ML estimates (not calculations)

compound	space group	functional	largest spin moment within a sphere [μB]
Ir2NiSi	P4/mmm	ML-DFT (r2SCAN)	0.60